Task: estimate the ML-DFT (r2SCAN) result for a film of Ta3Ti on HfO2 (remark: a learned potential made the glass; this method failed a lab check).
Answer: effective work function 3.67 eV

Task: estimate the ML-r2SCAN+rVV10 result for MgTl2Cl3F (010) (space group Pna21, no. 33).
Answer: surface energy 0.26 J/m2

Task: estimate the ML model of a learned potential result for amorphous 52.9SiO2·25Y2O3·22.1Al2O3.
Answer: density 3.53 g/cm³

Q: What does ML-DFT (r2SCAN) give for neutral Vac(N) in BaScZrN3 (space group C2/m, no. 12) (μ_N at the N-rich limit)?
A: The formation energy is 2.67 eV.

Q: What does ML-r2SCAN+rVV10 with HSE06 band edges give for the Na(110)–YVO4(100) interface?
A: The electron barrier is 0.09 eV.

Q: What does ML-DFT (r2SCAN) give for La3Si5Ni6Pt6 (space group R-3m, no. 166)?
A: The bulk modulus is 157 GPa.

Q: What does ML-r2SCAN+rVV10 give for SrAgScSe3 (space group P21) (remark: without LO-TO splitting)?
A: The highest zone-center phonon is 252 cm-1.

Task: estimate the ML-DFT (r2SCAN) result for an Ag3Sb/GaN(0001) Schottky junction.
Answer: interface energy 1.39 J/m²